Crystal	Space group	Theory	Remark	Result
rhombohedral cadmium cyanamide (11-20)/silica(100) [I-42d] junction	-	ML-r2SCAN+rVV10	-	dipole-induced potential shift at the interface -3.49 eV
Al6N2OMo3	C2/m	ML-r2SCAN	-	Debye sound velocity vD 5.02 km s⁻¹
Ba3Hf8Pd4Pt2 intermetallic	R3	ML-r2SCAN	-	bandwidth of hyperbolic dispersion 0.000 eV
lead(111)/corundum-type indium oxide (11−20)	-	ML-r2SCAN+rVV10	this method failed a lab check	Wad (capped at 2γ_metal) 0.83 J m-2
Mn2GeO4	P4322	ML-r2SCAN	-	magnetization M 0.000 μ_B/atom
V2YIn intermetallic	P4/mmm	ML-r2SCAN	-	ε2^inter(0.75 eV) 24.1
CuH4As2O4	P21/c	ML-r2SCAN+rVV10	-	Debye sound velocity vD 2.06 km s⁻¹
Sc3IrAu5	P-62m	ML-r2SCAN	-	elastic tensor component C44 43.1 GPa